Estimates from a network trained on simulations for real and hypothetical materials (not calculations)

Compound	Functional	Remark	Work of separation [J/m²]
P4₂/mnm MgF₂(100) deposited on Pm3̄m ScF₃(110)	ML-r2SCAN+rVV10	this method failed a lab check	1.52
Fm3̄m Al(110) deposited on P6₃/mmc Pm(0001)	ML-r2SCAN+rVV10	this method failed a lab check	2.48
I4/m Nb₅Se₄(100) deposited on I4̄2d ZnSiAs₂(100)	ML-r2SCAN+rVV10	this method failed a lab check	0.55
P6/mmm LaCu2(0001) on P42/nmc ZrO2(001)	ML-r2SCAN+rVV10	this method failed a lab check	1.55
Fm-3m Na2Te(110) on P213 CoSi(100)	ML-r2SCAN+rVV10	this method failed a lab check	1.00
Im3̄m Li(100) deposited on P6₃/mmc MoTe₂(0001)	ML-r2SCAN+rVV10	this method failed a lab check	0.73
F-43m ZnS(110) on P63mc ZnS(10-10) [4H polytype]	ML-r2SCAN+rVV10	this method failed a lab check	0.57
F4̄3m InP(100) deposited on F4̄3m InP(110)	ML-r2SCAN+rVV10	this method failed a lab check	1.41
Fm3̄m CoSi₂(111) deposited on F4̄3m BeS(110)	ML-r2SCAN+rVV10	this method failed a lab check	0.61
Fm-3m Pd(110) on Pbam Ti9Se2(100), fit 3	ML-r2SCAN+rVV10	this method failed a lab check	4.65
P-6c2 BaTiSi3O9(11-20) on P-3m1 SrMg2Bi2(0001)	ML-r2SCAN+rVV10	this method failed a lab check	1.07
P4/mmm CoPt(101) on Fm-3m Rb2Te(111)	ML-r2SCAN+rVV10	this method failed a lab check	0.73
Pnnm RuSb2(010) on Fm-3m MgO(100)	ML-r2SCAN+rVV10	this method failed a lab check	0.36
P3̄m1 La₂O₃(0001) deposited on Fd3̄m Si(100)	ML-r2SCAN+rVV10	this method failed a lab check	1.31
P-3m1 HfTe2(0001) on R-3 TiNb3O6(10-11)	ML-r2SCAN+rVV10	this method failed a lab check	0.40
I41md NbP(001) on Pa-3 RuTe2(100)	ML-r2SCAN+rVV10	this method failed a lab check	2.81